These calculated values have been blurred a little, so none is exact

Compound; Space group; System; Theory; Remark; Result
wurtzite gallium nitride; P6₃mc, #186; Li–Zn defect pair (Li_Ga–Zn_Ga); approximate HSE06; "the host may rearrange around Li_Ga–Zn_Ga(+1); a lower state of Li_Ga–Zn_Ga(+1) may be missing; the host may rearrange around Li_Ga–Zn_Ga(0)"; (+1/0) defect level above the top of the valence band -0.16 eV
β-Ga2O3; C2/m; Ca on Ga's site next to Hf on Ga's site; approximate HSE06; -; binding energy of the complex for Ca_Ga⁻¹ + Hf_Ga⁺¹ ⇌ (Ca_Ga–Hf_Ga)⁰ (positive means attraction) 0.32 eV
Ru; P63/mmc; Sn migration by the vacancy mechanism, hcp, on Ru's site, paired with a vacancy of Ru; approximate r2SCAN; -; migration barrier at least along [1 0 0] 3.03 eV
HZO; Pc, #7; Al–Al defect pair (Al_Zr–Al_Zr), alloy with ordered site occupancy; approximate HSE06; -; binding energy of the complex for Al_Zr⁻¹ + Al_Zr⁻¹ ⇌ (Al_Zr–Al_Zr)⁻² (positive means attraction) 0.18 eV
monoclinic ZrO2; P21/c; Al on Zr's site next to Sr on Zr's site; approximate HSE06; "the host may rearrange around Al_Zr–Sr_Zr(0); the host may rearrange around Sr_Zr(0)"; binding energy of the complex for Al_Zr⁰ + Sr_Zr⁰ ⇌ (Al_Zr–Sr_Zr)⁰ (positive means attraction) 1.49 eV
β-silicon carbide; -; Al–B defect pair (Al_Si–B_Si); approximate HSE06; -; binding energy of the complex for Al_Si⁻¹ + B_Si⁻¹ ⇌ (Al_Si–B_Si)⁻² (positive means attraction) -0.61 eV
silicon; Fd3̄m, #227; migration of the Ga_Si–Vac_Si pair, diamond-cubic, 1- charge state, unpaired electrons: 2; approximate HSE06; -; ΔEm for 3D migration 1.62 eV
hafnium oxide; Pca2₁, #29; Ti–vacancy defect pair (Ti_Hf–Vac_O); approximate HSE06; -; binding energy of the complex for neutral pair from neutral constituents (positive means attraction) 0.87 eV
SiGe; F4̄3m, #216; interstitial Hf (Hfᵢ) diffusion, ordered zinc-blende, 1+ charge state, unpaired electrons: 3; approximate HSE06; "If the spin changes on the way, to 1 unpaired electrons, the barrier in r2SCAN could be as low as 1.88 eV; If the spin changes on the way, to 1 unpaired electrons, the barrier in HSE06 could be as low as 1.95 eV"; ΔEm for 3D migration 2.11 eV
quartz (silica); P3₂21, #154; Mg–H defect pair (Mg_Si–Hᵢ); approximate HSE06; the host may rearrange around Mg_Si(0); binding energy of the complex for neutral pair from neutral constituents (positive means attraction) 5.67 eV
rock-salt magnesium oxide; -; F–Sc defect pair (F_O–Sc_Mg); approximate HSE06; -; (+2/+1) defect level above the top of the valence band 5.52 eV
IGZO; P2/m, #10; Sn–vacancy defect pair (Sn_Ga–Vac_Ga), alloy with ordered site occupancy; approximate HSE06; the host may rearrange around Sn_Ga–v_Ga(+1); (+1/−2) defect level above the top of the valence band 1.47 eV